Estimates for ideal, clean interfaces

formula, theory, interface separation energy [J/m^2]
P42/mnm CoGa3(001) on Fm-3m TiN(100), estimated r²SCAN+rVV10, 1.9
film of rhombohedral boron(01-12) on tetragonal magnesium bismuthate (100), estimated r²SCAN+rVV10, 5.1
film of cubic tantalum(100) on cubic TmIn3(100), estimated r²SCAN+rVV10, 3.4
film of cubic strontium sulfide (100) on tetragonal magnesium fluoride (100), estimated r²SCAN+rVV10, 0.4